formula  space group  case  functional  remark  transition level above valence band (0/-1) [eV]
triclinic gold scandium oxide Au3ScO6  P-1, No. 2  C incorporated on the O sublattice (C_{O})  ML-DFT-HSE06  further charges may be stable  1.70
pyrochlore-type lanthanum zirconium oxide  -  Co incorporated on the Zr sublattice (Co_{Zr})  ML-DFT-HSE06  further charges may be stable  1.50
hexagonal trisilicon tetranitride  P6_3/m, No. 176  Al incorporated on the Si sublattice (Al_{Si})  ML-DD-RSH-CAM  further charges may be stable  1.28
cubic MgZrIrIn intermetallic  F-43m, No. 216  B incorporated on the In sublattice (B_{In})  ML-DFT-HSE06  further charges may be stable  0.90
cubic RaSrMgWO6  F-43m, No. 216  Li incorporated on the Ra sublattice (Li_{Ra})  ML-r2SCAN with HSE06 band edges  further charges may be stable  0.85
trigonal bismuth magnesium oxide Bi2Mg4O9  P-3c1, No. 165  Zr incorporated on the O sublattice (Zr_{O})  ML-r2SCAN with HSE06 band edges  further charges may be stable  2.80
tetragonal silver zinc lutetium oxide AgZn2LuO4  I-42m, No. 121  antisite Zn on the Lu sublattice (Zn_{Lu})  ML-r2SCAN with HSE06 band edges  further charges may be stable  1.03
tetragonal Bi2OS2  P4/nmm, No. 129  Pd incorporated on the Bi sublattice (Pd_{Bi})  ML-r2SCAN+rVV10 with HSE06 band edges  further charges may be stable  0.42
tetragonal Ga2TeSe2  I4_1md, No. 109  F incorporated on the Te sublattice (F_{Te})  ML-r2SCAN+rVV10 with HSE06 band edges  further charges may be stable  1.31
orthorhombic barium copper sulfide fluoride  Cmme, No. 67  Cu monovacancy (V_{Cu})  ML-DFT-HSE06  further charges may be stable  0.07
trigonal SiAg2Sn4Te3Se5  P3, No. 143  Ag monovacancy (V_{Ag})  ML-DFT-HSE06  further charges may be stable  0.02
rhombohedral ordered Ga0.5Al0.5As  R3m, No. 160  P incorporated on the As sublattice (P_{As})  ML-DFT-HSE06  further charges may be stable  1.98
orthorhombic strontium thorium sulfide Sr2ThS4  Pbam, No. 55  Th monovacancy (V_{Th})  ML-r2SCAN with HSE06 band edges  further charges may be stable  1.36
Ca8Ga2As2Se7  P-3m1  N on Se's site  ML-r2SCAN with HSE06 band edges  further charges may be stable  0.05
monoclinic copper zinc gallium selenide CuZnGaSe3  Cm, No. 8  Li incorporated on the Zn sublattice (Li_{Zn})  ML-r2SCAN with HSE06 band edges  further charges may be stable  0.08
monoclinic indium aluminum phosphide InAl2P3  Cc, No. 9  Mg incorporated on the Al sublattice (Mg_{Al})  ML-DFT-HSE06  further charges may be stable  0.06
trigonal magnesium zinc nitride MgZn2N2  P-3m1, No. 164  native N interstitial (N_{i})  ML-r2SCAN with HSE06 band edges  further charges may be stable  1.08
monoclinic Sb2AsS2  C2/m, No. 12  N incorporated on the S sublattice (N_{S})  ML-DFT-HSE06  further charges may be stable  0.00
triclinic dicobalt trisulfate  P-1, No. 2  vanadium incorporated on the Co sublattice  ML-DFT-HSE06  further charges may be stable  2.63
tetragonal CuSH2  I-42d, No. 122  H monovacancy (V_{H})  ML-DFT-HSE06  further charges may be stable  1.33
cubic Ca3Y2Si3O12  Ia-3d, No. 230  antisite Y on the Si sublattice (Y_{Si})  ML-DFT-HSE06  further charges may be stable  1.09
cubic strontium yttrate  Fd-3m, No. 227  Nd incorporated on the Y sublattice (Nd_{Y})  ML-r2SCAN with HSE06 band edges  further charges may be stable; 4f levels left out  5.42
tetragonal boron diselenide  I-4, No. 82  N incorporated on the Se sublattice (N_{Se})  ML-r2SCAN+rVV10 with HSE06 band edges  further charges may be stable  0.50
hexagonal gallium(III) antimonide  P6_3mc, No. 186  Sn incorporated on the Sb sublattice (Sn_{Sb})  ML-r2SCAN+rVV10 with HSE06 band edges  further charges may be stable  0.00
Al2(CN2)3  R-3c  O on N's site  ML-r2SCAN with HSE06 band edges  further charges may be stable  3.05
tetragonal Zn2AlPN4  I-4, No. 82  native N interstitial (N_{i})  ML-DFT-HSE06  further charges may be stable  2.90
ZnSnN2  I-42d  Zn vacancy  ML-DFT-HSE06  further charges may be stable  0.74
monoclinic Sc3SbTeSe5  P2_1/c, No. 14  antisite Te on the Se sublattice (Te_{Se})  ML-DD-RSH-CAM  further charges may be stable  1.32
InGa3N4  P-43m  Ni on Ga's site  ML-DFT-HSE06  further charges may be stable  1.28
hexagonal Hf2N2Se  P6_3/mmc, No. 194  Gd incorporated on the Hf sublattice (Gd_{Hf})  ML-r2SCAN with HSE06 band edges  further charges may be stable; 4f levels left out  0.00
tetragonal Zn2HgGeS4  I-42m, No. 121  antisite Zn on the Ge sublattice (Zn_{Ge})  ML-DFT-HSE06  further charges may be stable  0.48